# A fitted model's guesses for real and hypothetical materials (not first-principles results)

ML-r2SCAN run on a-Sn0.52Zn0.42In0.06O1.55 (remark: a learned potential made the glass) finished: static dielectric constant = 14.7
ML-r2SCAN run on a-Sn0.76Al0.24O1.88 (remark: a learned potential made the glass) finished: static dielectric constant = 13.5
ML-r2SCAN run on a-SiO2-HfO2-B2O3 (44.6 mol% HfO2 and 3.6 mol% B2O3, balance SiO2) (remark: a learned potential made the glass) finished: static dielectric constant = 8.1
ML-r2SCAN run on a-Si0.59Al0.41OxNy (N/(N+O) = 0.25) (remark: a learned potential made the glass) finished: static dielectric constant = 6.74